Machine-learning estimates, not calculations

La(111) on Pd-ended PdCoO2(0001) (delafossite structure) by surrogate r2SCAN+rVV10 (remark: this method has passed no lab check, and failed one on pairs that react) => W_sep 4.56 J m-2